Compound & Symmetry & System & Method & Remark & Result \\
\hline
AlAs/AlxGa1−xAs (x = 0.375) on a (110) InP substrate & - & - & ML-HSE06+SOC & this method failed a lab check & VBO (AlAs relative to Al0.375Ga0.625As) -0.35 eV \\
Sr6LiZr3Cu3Se14 & P-43m & K on Cu's site, in the growth that favours it most & ML-r2SCAN+rVV10 with HSE06 band edges & further charges may be stable & formation energy (EF = Eg/2) 2.19 eV \\
Mg7Cd3Se2S8 & P3m1, trigonal & Cd vacancy migration, ion charge: 1, path: the easiest & ML-r2SCAN+rVV10 on a learned potential's paths & - & migration energy 0.88 eV \\
GaAs1−xSbx (x = 0.9375)/In0.5Al0.375Ga0.125P on a (110) GaSb substrate & - & - & ML-HSE06+SOC & this method failed a lab check & VBO (GaAs0.0625Sb0.9375 relative to In0.5Al0.375Ga0.125P) 0.86 eV \\
(1 0 -1)-oriented Pd8Pt2Ag surface & P2/c, monoclinic & - & ML-r2SCAN meta-GGA & - & WF 4.98 eV \\
RhHg4 & Im-3m, cubic & - & ML-r2SCAN meta-GGA & - & E_form -0.02 eV per atom \\
Y2InSnS4 & I-4, tetragonal & Y antisite on the In site & ML-r2SCAN with HSE06 band edges & further charges may be stable & (0/1−) acceptor level above the valence band 1.08 eV \\
Sr3Sn4TeO14 & Cm, monoclinic & - & ML-r2SCAN meta-GGA & - & K0 124 GPa \\
In0.5Al0.25Ga0.25As/GaAs1−xSbx (x = 0.3125) on a (001) InP substrate & - & - & ML-HSE06+SOC & this method failed a lab check & CBO (GaAs0.6875Sb0.3125 relative to In0.5Al0.25Ga0.25As) 0.07 eV \\
ZnxCd1−xSe (x = 0.1875)/In0.25Al0.75As0.6875Sb0.3125 on a (001) InP substrate & - & - & ML-HSE06+SOC & this method failed a lab check & CBO (In0.25Al0.75As0.6875Sb0.3125 relative to Zn0.1875Cd0.8125Se) 1.01 eV \\
(0001)-oriented MgSnO3 surface & R-3, rhombohedral & - & ML-RPBE & - & RPBE ΔE_ads(*H) 1.60 eV \\
SrRh2B2 & Fddd, orthorhombic & - & ML-r2SCAN meta-GGA & - & electrical resistivity at 300 K 35.9 micro-ohm cm \\